# Machine-learning estimates for materials that may not exist (not simulated directly)

At the ML-r²SCAN+rVV10 level, Bi3GeTe3S3 (P1) (temperature: 300) shows a mean lattice thermal conductivity with one isotope of each element at 300 K by the Boltzmann equation in r2SCAN of 0.76 W/(m K).

According to ML-r²SCAN+rVV10, Si₅Pd₅Se₈S₁₂ (#57) (evaluated at temperature T = 300 K) has an isotopically pure lattice thermal conductivity of 3.7 W/(m K).